At the ML-HSE06 hybrid DFT level, Ba3LaSb3 (Cc) shows a predicted band gap with spin-orbit coupling of 0.90 eV.
According to ML-r²SCAN+rVV10, Cs3NbSe4 (Pnma) (for T = 300 K) has a lattice thermal conductivity in 100 nm grains of 0.330 W/(m K).
At the ML-r2SCAN meta-GGA level, La5S (Cmmm) shows a formation energy with spin-orbit coupling of -0.70 eV/atom.
According to ML-r²SCAN+rVV10 shifted to the HSE06 gap, TlGaSnBr6 (P312) has a refractive index at long wavelengths of 2.06.
At the ML-r²SCAN+U level, Ra15MgCu17Si3O36 (P-1) shows a largest atomic moment of 0.56 μB.
At the ML-r2SCAN meta-GGA level, Y2Pt2Fe (P42/mnm) shows a cohesive energy with spin-orbit coupling of 5.54 eV/atom.
According to ML-r2SCAN meta-GGA, Tb4Nd6Ni5B50 (Pmc21) (remark: 4f moments left out) has a largest spin moment within a sphere of 0.42 μB.
At the ML-r2SCAN meta-GGA level, Ba2Ni3Pd3Au5 (P-4m2) shows an interband ε2 (0.5 eV) of 47.
According to ML-r2SCAN meta-GGA, AcNO4 (I41/amd) has a net moment of 0.000 μB/atom.
According to ML-r2SCAN meta-GGA, MgCu2Ge (P63/mmc) has a sunlight absorbed by an opaque piece of 39.2 %.
At the ML-r2SCAN meta-GGA level, Fe6Ir2C (Cmmm) shows a universal anisotropy index of 0.66.
According to ML-r2SCAN meta-GGA, Mn4InAl5 (P4/nmm) has a mean sound speed of 3.75 km/s.